Approximate values from a learned model for possibly hypothetical materials:

In0.3125Al0.6875As0.5P0.5/In0.9375Al0.0625As on GaAs(001); ML-HSE06+SOC; estimated energy gap of In0.9375Al0.0625As 0.508 eV
junction between InAs0.875Sb0.125 and Cd0.625Mg0.375S0.6875Se0.125Te0.1875, strained to InAs (001); ML-HSE06+SOC; estimated energy gap of Cd0.625Mg0.375S0.6875Se0.125Te0.1875 1.96 eV
junction between Si0.875Ge0.125 and Ge, strained to Si0.375Ge0.625 (001); ML-HSE06+SOC; estimated energy gap of Ge 0.70 eV
junction between GaSb and Hg0.1875Zn0.5625Mg0.25Se, strained to In0.75Al0.25As (001); ML-HSE06+SOC; estimated energy gap of Hg0.1875Zn0.5625Mg0.25Se 1.67 eV
In0.25Ga0.75As/In0.1875Al0.8125As0.6875Sb0.3125 on GaP(001); ML-HSE06+SOC; estimated energy gap of In0.1875Al0.8125As0.6875Sb0.3125 0.83 eV
junction between InAs0.125P0.875 and In0.25Al0.75As0.875P0.125, strained to InP (001); ML-HSE06+SOC; estimated energy gap of In0.25Al0.75As0.875P0.125 1.74 eV
junction between In0.625Al0.375P and Si0.71875Ge0.28125, strained to Ge (001); ML-HSE06+SOC; estimated energy gap of Si0.71875Ge0.28125 0.67 eV
In0.5Al0.1875Ga0.3125As/Al0.5625Ga0.4375As0.375Sb0.625 on GaAs(001); ML-HSE06+SOC; estimated energy gap of Al0.5625Ga0.4375As0.375Sb0.625 0.96 eV
junction between GaAs0.5625Sb0.4375 and In0.8125Ga0.1875As0.8125P0.1875, strained to InAs (001); ML-HSE06+SOC; estimated energy gap of In0.8125Ga0.1875As0.8125P0.1875 0.401 eV
junction between InSb and In0.125Ga0.875Sb, strained to In0.125Ga0.875Sb (110); ML-HSE06+SOC; estimated energy gap of In0.125Ga0.875Sb 0.391 eV
In0.875Al0.125As0.25P0.75/In0.625Al0.375As0.5625P0.4375 on GaSb(110); ML-HSE06+SOC; estimated energy gap of In0.625Al0.375As0.5625P0.4375 0.81 eV
junction between ZnS0.9375Se0.0625 and ZnS0.75Se0.25, strained to CdSe (001); ML-HSE06+SOC; estimated energy gap of ZnS0.75Se0.25 1.31 eV